# Neural-network predictions

Q: What does ML-DFT (r2SCAN) give for tetragonal SrMg2Al4 in I4/mmm?
A: The Fermi velocity vF (rms) is 8.0 ×10⁵ m/s.

Task: estimate the ML-DFT (r2SCAN) result for orthorhombic PbB2Nb2O9 in Cmc21.
Answer: vibrational free energy at 50 K 88.0 meV atom⁻¹

Task: estimate the ML-DFT (r2SCAN) result for cubic PtNi6Rh in Fm-3m.
Answer: DOS(EF) 1.17 per eV per atom

Q: What does ML-DFT (r2SCAN) give for SrPtSn6 in Amm2?
A: The density is 7.68 g/cm³.

Task: estimate the ML-r2SCAN + spin-orbit coupling result for trigonal Ca3Se2S in P-3m1.
Answer: k-linear spin-splitting coefficient of the valence band 0.0000 eV Å

Task: estimate the ML-r2SCAN with HSE06's shift result for non-crystalline Ge0.8W0.2O2.2 (remark: a learned potential made the glass; this method failed a lab check).
Answer: real part of the refractive index at 633 nm 1.697

Task: estimate the ML-DFT (r2SCAN) result for Rb3SiPPb3F19 in C2/c.
Answer: density 4.83 g/cm³

Task: estimate the ML-DFT (r2SCAN) result for monoclinic Ca2AgTi in P21/m.
Answer: ε″ (interband, 0.5 eV) 56

Q: What does ML-DFT (r2SCAN) give for tetragonal Mn2FePtN in P4/mmm?
A: The maximum ρλ over the transport axes is 21.3 ×10⁻¹⁶ Ω m².

Q: What does ML-DFT (r2SCAN) give for trigonal YFe2Bi2 in P-3m1?
A: The Re(ε) at 633 nm is 5.6.

Q: What does ML-r2SCAN+rVV10 and r2SCAN give for monoclinic Al2GeTe3S in P21?
A: The absolute value of the hydrostatic piezoelectric charge coefficient is 4.74 pC/N.

Task: estimate the ML-DFT (r2SCAN) result for monoclinic OsCrSe in P21/c (at 300 K).
Answer: volumetric heat capacity at constant volume 2.27 MJ/(m³ K)

Task: estimate the ML-r2SCAN+rVV10 result for Tl(0001) on Zr-ended CaZrO3(010) (orthorhombic perovskite structure) (remark: this method failed a lab check).
Answer: Wad (capped at 2γ_metal) 0.62 J/m^2

Task: estimate the ML-r2SCAN+U result for triclinic PuZnCdReO8 in P-1.
Answer: estimated lowest direct bandgap 1.39 eV

Task: estimate the ML-DFT (r2SCAN) result for orthorhombic AgCO2N3 in Pbcm.
Answer: hole DOS mass mdh 5.8 m₀

Task: estimate the ML-DFT (r2SCAN) result for orthorhombic MgAg5Au6 in Pmmn.
Answer: imaginary part of the dielectric constant at a wavelength of 633 nm 3.4